Surrogate-model predictions

Q: What does ML-HSE06 give for P on Si's site next to interstitial Cl in 4H-SiC (remark: shallow levels aren't counted)?
A: The +2/0 level, VBM-referenced is 1.9 eV.

Task: estimate the estimated HSE06 result for an interstitial K atom next to an interstitial C atom in monoclinic HfO2 (remark: shallow levels aren't counted).
Answer: -2/-3 ionization level above the VBM 5.41 eV